Estimated by a model fitted to DFT

{"formula": "Ba(110) in contact with Li2SiO3(100) (lithium metasilicate structure)", "xc": "ML-estimated r2SCAN+rVV10", "remark": "this method failed a lab check: a work of adhesion's change between two substrates", "work of separation W_sep [J m-2]": 0.36}
{"formula": "Pt(001) in contact with Cu2O(111) (cuprite structure)", "xc": "ML-estimated r2SCAN+rVV10", "remark": "this method failed a lab check: a work of adhesion's change between two substrates", "work of separation W_sep [J m-2]": 2.53}
{"formula": "orthorhombic Sr2Nb2O7(010)/cubic PtP2(110) interface", "xc": "ML-estimated r2SCAN+rVV10", "work of separation W_sep [J m-2]": 0.69}
{"formula": "cubic RhSi(110)/cubic TaIr3(111) interface", "xc": "ML-estimated r2SCAN+rVV10", "work of separation W_sep [J m-2]": 4.13}
{"formula": "orthorhombic V2C(110)/cubic NaBr(110) interface", "xc": "ML-estimated r2SCAN+rVV10", "remark": "this method failed a lab check: work of separation", "work of separation W_sep [J m-2]": 0.85}
{"formula": "P42/mnm IrO2(110) on Fm-3m HfC(100)", "xc": "ML-estimated r2SCAN+rVV10", "work of separation W_sep [J m-2]": 3.28}
{"formula": "Pm-3n Nb3Sn(110) on I4/mmm Ca4P2O(001)", "xc": "ML-estimated r2SCAN+rVV10", "remark": "this method failed a lab check: work of separation", "work of separation W_sep [J m-2]": 2.09}
{"formula": "Im-3m V(100) on Pm-3m FeNi3(110)", "xc": "ML-estimated r2SCAN+rVV10", "work of separation W_sep [J m-2]": 4.75}
{"formula": "tetragonal Zr3Ge(100)/hexagonal ZnO(11-20) interface", "xc": "ML-estimated r2SCAN+rVV10", "remark": "this method failed a lab check: work of separation", "work of separation W_sep [J m-2]": 3.2}
{"formula": "orthorhombic ScAlN2(110) [wurtzite (10-10)]/orthorhombic Sr2Nb2O7(010) interface", "xc": "ML-estimated r2SCAN+rVV10", "work of separation W_sep [J m-2]": 1.36}
{"formula": "cubic TmAu(100)/hexagonal NiAs(10-10) interface", "xc": "ML-estimated r2SCAN+rVV10", "work of separation W_sep [J m-2]": 2.93}
{"formula": "P63/mmc Lu(10-10) on P42/mnm MgF2(110)", "xc": "ML-estimated r2SCAN+rVV10", "remark": "this method failed a lab check: work of separation", "work of separation W_sep [J m-2]": 1.1}
{"formula": "fcc Pd(110)/cubic PbTe(100) interface", "xc": "ML-estimated r2SCAN+rVV10", "remark": "this method failed a lab check: work of separation", "work of separation W_sep [J m-2]": 2.15}
{"formula": "cubic RbAu(110)/cubic BN(110) interface", "xc": "ML-estimated r2SCAN+rVV10", "work of separation W_sep [J m-2]": 0.47}
{"formula": "P63/mmc Cd(10-11) on Fm-3m Al(110)", "xc": "ML-estimated r2SCAN+rVV10", "work of separation W_sep [J m-2]": 1.39}
{"formula": "monoclinic ZnSiO3(110)/monoclinic MgGeO3(110) interface", "xc": "ML-estimated r2SCAN+rVV10", "work of separation W_sep [J m-2]": 1.39}
{"formula": "I41md NbAs(103) on Fd-3m MgCu2(100)", "xc": "ML-estimated r2SCAN+rVV10", "work of separation W_sep [J m-2]": 2.21}
{"formula": "cubic Laves phase YNi2(110)/body-centered tetragonal In(101) interface", "xc": "ML-estimated r2SCAN+rVV10", "work of separation W_sep [J m-2]": 2.63}
{"formula": "hexagonal Co(0001)/cubic BP(111)B interface", "xc": "ML-estimated r2SCAN+rVV10", "remark": "this method failed a lab check: work of separation", "work of separation W_sep [J m-2]": 2.77}
{"formula": "TaN(10-10) (P-62m)/hexagonal AlB2(0001) interface", "xc": "ML-estimated r2SCAN+rVV10", "work of separation W_sep [J m-2]": 4.39}
{"formula": "P-6m2 MoP(10-10) on Pna21 ZnSiN2(100)", "xc": "ML-estimated r2SCAN+rVV10", "remark": "this method failed a lab check: work of separation", "work of separation W_sep [J m-2]": 1.81}
{"formula": "P-62m Pt2Ge(10-10) on P-62m Pd2Si(10-10)", "xc": "ML-estimated r2SCAN+rVV10", "work of separation W_sep [J m-2]": 3.98}
{"formula": "cubic TmAu(111)/tetragonal BaNb4O6(001) interface", "xc": "ML-estimated r2SCAN+rVV10", "work of separation W_sep [J m-2]": 2.3}
{"formula": "Pm-3m Ni3Ge(100) on P42/nmc ZrO2(100)", "xc": "ML-estimated r2SCAN+rVV10", "remark": "this method failed a lab check: work of separation", "work of separation W_sep [J m-2]": 1.91}
{"formula": "hexagonal Mg(0001)/fluorite-type DyH2(111) interface", "xc": "ML-estimated r2SCAN+rVV10", "work of separation W_sep [J m-2]": 1.05}
{"formula": "Ce(111) on TaSi2(10−11) (C40 structure)", "xc": "ML-estimated r2SCAN+rVV10", "remark": "this method has passed no lab check, and failed one on pairs that react", "work of separation W_sep [J m-2]": 3.05}
{"formula": "α-W(110)/tetragonal Ba2SnO4(001) interface", "xc": "ML-estimated r2SCAN+rVV10", "remark": "this method failed a lab check: work of separation", "work of separation W_sep [J m-2]": 1.03}
{"formula": "P-3m1 PtSe2(0001) on F-43m GaP(110)", "xc": "ML-estimated r2SCAN+rVV10", "remark": "this method failed a lab check: work of separation", "work of separation W_sep [J m-2]": 0.27}
{"formula": "hexagonal Co(0001)/cubic RbCaF3(100) interface", "xc": "ML-estimated r2SCAN+rVV10", "remark": "this method failed a lab check: work of separation", "work of separation W_sep [J m-2]": 0.51}
{"formula": "rhombohedral RhF3(01-12)/monoclinic MgV2O6(001) interface", "xc": "ML-estimated r2SCAN+rVV10", "work of separation W_sep [J m-2]": 0.83}
{"formula": "I4/mcm Ba3TiS5(001) on Fd-3m CoAl2O4(110)", "xc": "ML-estimated r2SCAN+rVV10", "work of separation W_sep [J m-2]": 1.4}
{"formula": "I4/mmm Y2BiO2(001) on Fm-3m ErAs(100)", "xc": "ML-estimated r2SCAN+rVV10", "work of separation W_sep [J m-2]": 1.75}